{"compound": "amorphous Sb33Nb13S54", "method": "ML-DFT (r2SCAN)", "remark": "a learned potential made the glass", "static k value": 21.8}
{"compound": "amorphous Te–Si–Ti–O (23.3 at.% Te, 8.7 at.% Si, 1.3 at.% Ti and 66.7 at.% O)", "method": "ML-DFT (r2SCAN)", "remark": "a learned potential made the glass", "static k value": 15.7}
{"compound": "amorphous Se39Ca32Sn18Mg11 oxide", "method": "ML-DFT (r2SCAN)", "remark": "a learned potential made the glass", "static k value": 10.7}
{"compound": "amorphous Zn–Sn–Ga–O (18.7 at.% Zn, 15.1 at.% Sn, 6.9 at.% Ga and 59.3 at.% O)", "method": "ML-DFT (r2SCAN)", "remark": "a learned potential made the glass", "static k value": 14.0}
{"compound": "amorphous As51Al31Si18 oxide", "method": "ML-DFT (r2SCAN)", "remark": "a learned potential made the glass", "static k value": 6.35}
{"compound": "amorphous Si–La–Nb–O (22.6 at.% Si, 10.4 at.% La, 1.7 at.% Nb and 65.2 at.% O)", "method": "ML-DFT (r2SCAN)", "remark": "a learned potential made the glass", "static k value": 9.9}
{"compound": "amorphous As11Ge4Se85", "method": "ML-DFT (r2SCAN)", "remark": "a learned potential made the glass", "static k value": 8.8}
{"compound": "amorphous Si–B–Sr–O (17.5 at.% Si, 16 at.% B, 3.7 at.% Sr and 62.8 at.% O)", "method": "ML-DFT (r2SCAN)", "remark": "a learned potential made the glass", "static k value": 4.78}
{"compound": "amorphous Si–Y–Zn–O (20.5 at.% Si, 12.8 at.% Y, 3.3 at.% Zn and 63.4 at.% O)", "method": "ML-DFT (r2SCAN)", "remark": "a learned potential made the glass", "static k value": 9.3}
{"compound": "amorphous In46Hf31Si16S7 oxide", "method": "ML-DFT (r2SCAN)", "remark": "a learned potential made the glass", "static k value": 13.7}
{"compound": "amorphous HoGeSe (atomic ratio Ho:Ge:Se = 29:17:54)", "method": "ML-DFT (r2SCAN)", "remark": "a learned potential made the glass", "static k value": 18.4}
{"compound": "amorphous Zn52Hf48 oxide", "method": "ML-DFT (r2SCAN)", "remark": "a learned potential made the glass", "static k value": 16.9}
{"compound": "amorphous Ge–Y–Ti–O (18.4 at.% Ge, 12.8 at.% Y, 4.3 at.% Ti and 64.5 at.% O)", "method": "ML-DFT (r2SCAN)", "remark": "a learned potential made the glass", "static k value": 13.1}
{"compound": "amorphous Zn–La–W–O (33.6 at.% Zn, 8.1 at.% La, 3.1 at.% W and 55.2 at.% O)", "method": "ML-DFT (r2SCAN)", "remark": "a learned potential made the glass", "static k value": 16.8}
{"compound": "amorphous Si–Ge–B–O–N (21.3 at.% Si, 8.7 at.% Ge, 6.1 at.% B, 53 at.% O and 10.9 at.% N)", "method": "ML-DFT (r2SCAN)", "remark": "a learned potential made the glass", "static k value": 4.86}
{"compound": "amorphous Hf28Lu27Al25La20 oxide", "method": "ML-DFT (r2SCAN)", "remark": "a learned potential made the glass", "static k value": 16.7}
{"compound": "amorphous La75Mo25 oxide", "method": "ML-DFT (r2SCAN)", "remark": "a learned potential made the glass", "static k value": 22.3}
{"compound": "amorphous Y43Al30As27 oxide", "method": "ML-DFT (r2SCAN)", "remark": "a learned potential made the glass", "static k value": 12.9}
{"compound": "amorphous Zr–Hf–Al–Y–O (14.2 at.% Zr, 8.8 at.% Hf, 6.7 at.% Al, 5.7 at.% Y and 64.6 at.% O)", "method": "ML-DFT (r2SCAN)", "remark": "a learned potential made the glass", "static k value": 19.3}
{"compound": "amorphous N43Ge21Al22Si14 oxide", "method": "ML-DFT (r2SCAN)", "remark": "a learned potential made the glass", "static k value": 5.95}
{"compound": "amorphous In–Ga–Hf–O (25.2 at.% In, 7.4 at.% Ga, 6.2 at.% Hf and 61.2 at.% O)", "method": "ML-DFT (r2SCAN)", "remark": "a learned potential made the glass", "static k value": 16.1}
{"compound": "amorphous Ti–Pb–O (27.5 at.% Ti, 8.7 at.% Pb and 63.8 at.% O)", "method": "ML-DFT (r2SCAN)", "remark": "a learned potential made the glass", "static k value": 31.0}
{"compound": "amorphous Al–La–Ti–O (25.2 at.% Al, 7.8 at.% La, 5.8 at.% Ti and 61.2 at.% O)", "method": "ML-DFT (r2SCAN)", "remark": "a learned potential made the glass", "static k value": 14.2}
{"compound": "amorphous As35Sb18Se31Te16", "method": "ML-DFT (r2SCAN)", "remark": "a learned potential made the glass", "static k value": 22.0}
{"compound": "amorphous Al83Y10B7 oxide", "method": "ML-DFT (r2SCAN)", "remark": "a learned potential made the glass", "static k value": 9.2}
{"compound": "amorphous Zr–Al–Hf–O (17.8 at.% Zr, 9.1 at.% Al, 8 at.% Hf and 65.2 at.% O)", "method": "ML-DFT (r2SCAN)", "remark": "a learned potential made the glass", "static k value": 19.0}
{"compound": "amorphous La67Co33 oxide", "method": "ML-DFT (r2SCAN)", "remark": "a learned potential made the glass", "static k value": 22.3}
{"compound": "amorphous GeTeSe (atomic ratio Ge:Te:Se = 19:58:23)", "method": "ML-DFT (r2SCAN)", "remark": "a learned potential made the glass", "static k value": 20.2}
{"compound": "amorphous SbS (atomic ratio Sb:S = 46:54)", "method": "ML-DFT (r2SCAN)", "remark": "a learned potential made the glass", "static k value": 20.2}
{"compound": "amorphous Zn–Al–Si–Ti–O (11.7 at.% Zn, 10.9 at.% Al, 10.2 at.% Si, 6.2 at.% Ti and 60.9 at.% O)", "method": "ML-DFT (r2SCAN)", "remark": "a learned potential made the glass", "static k value": 9.7}
{"compound": "amorphous In52Se20Hf16Al12 oxide", "method": "ML-DFT (r2SCAN)", "remark": "a learned potential made the glass", "static k value": 14.4}
{"compound": "amorphous Ga–B–Y–O–N (18.8 at.% Ga, 14.2 at.% B, 12.8 at.% Y, 25.5 at.% O and 28.8 at.% N)", "method": "ML-DFT (r2SCAN)", "remark": "a learned potential made the glass", "static k value": 13.6}